Learned estimates of DFT results (not simulated directly):

formula & space group & theory & result \\
\hline
InNb$_{3}$(PO$_{4}$)$_{6}$ & R3, no. 146 & ML-HSE06 & optical dielectric constant 3.04 \\
Ba$_{2}$Zn(PO$_{4}$)$_{2}$ & C2/m, no. 12 & ML-HSE06 & optical dielectric constant 2.67 \\
sodium barium oxide (Na$_{2}$BaO$_{2}$) & P2$_{1}$/c, no. 14 & ML-r²SCAN & electronic dielectric permittivity ε$_{el}$ (r2SCAN meta-GGA) 3.39 \\
thallium lutetium fluoride (TlLuF$_{6}$) & R$\bar{3}$, no. 148 & ML-HSE06 & optical dielectric constant 2.25 \\
RbNa2Ga2(YO3)3 & P2/c & ML-r²SCAN & optical dielectric constant 3.29 \\
radium magnesium tin arsenide (Ra$_{12}$MgSn$_{4}$As$_{14}$) & P$\bar{4}$m2, no. 115 & ML-r2SCAN and r2SCAN+rVV10 & optical dielectric constant 9.2 \\
lithium nickel cobalt oxide (Li$_{2}$NiCoO$_{4}$) & C2/c, no. 15 & ML-r2SCAN+U and HSE06 & optical dielectric constant 5.48 \\
indium aluminum arsenide (In$_{2}$AlAs$_{3}$) & Cmc2$_{1}$, no. 36 & ML-HSE06 & optical dielectric constant 9.8 \\